At the ML-r2SCAN+U level, triclinic Er₂CoS₂O₁₄Te₂ (P-1, #2) (remark: 4f levels left out) shows a predicted band gap in the presence of spin-orbit coupling of 3.7 eV.